Neural-network predictions for possibly hypothetical materials

Ni₃Be on top of a-Al₂O₃, interfacial oxygen 2 nm⁻² was studied in ML-r2SCAN (remark: a learned potential made the glass), where its work of separation with slabs frozen at the interface geometry equals 2.17 J/m^2. Within ML-r2SCAN, monoclinic GaTe₂As₂ (space group P2₁/m, no. 11) is found to have an optical dielectric constant calculated with r2SCAN of 11.5. Within ML-r2SCAN, Si–B–Y–O glass (21.7 at.% Si, 9.3 at.% B, 4.6 at.% Y and 64.3 at.% O) (remark: a learned potential made the glass) is found to have a static dielectric constant of 5.19. Within ML-r2SCAN, Y6SeS5 (space group C2/m) is found to have a formation energy from the elements of -2.24 eV/atom. Within ML-r2SCAN, glassy CoNbC (atomic ratio Co:Nb:C = 89:7:4) (remark: a learned potential made the glass) is found to have a mass per unit volume of 8.82 g/cm^3. Within ML-r2SCAN+U, tetragonal NaInF₅ (space group I4₁/a, no. 88) is found to have an elastic shear modulus of 15.6 GPa. trigonal GaSb₂ (space group P-3m1, no. 164) was studied in ML-r2SCAN, where its bulk resistivity at room temperature equals 20.6 micro-ohm cm. Within ML-HSE06, orthorhombic ZrTl₃F₈ (space group Imm2, no. 44) is found to have a clamped-ion dielectric permittivity ε(∞) of 2.96.